Surrogate-model predictions

{"compound": "film of β-Co(111) on cubic ZnTe(110)", "method": "ML-predicted r²SCAN+rVV10", "remark": "this method failed a lab check: work of separation", "work of separation per unit area [J/m^2]": 1.5}
{"compound": "film of tetragonal LaCuOS(102) on cubic CaO(100)", "method": "ML-predicted r²SCAN+rVV10", "work of separation per unit area [J/m^2]": 0.7}
{"compound": "film of cubic C(111) on hexagonal Si₃N₄(0001)", "method": "ML-predicted r²SCAN+rVV10", "work of separation per unit area [J/m^2]": 5}
{"compound": "film of tetragonal Sr₂Nb₅O₉(001) on full-Heusler Co₂FeAl(110)", "method": "ML-predicted r²SCAN+rVV10", "work of separation per unit area [J/m^2]": 1.8}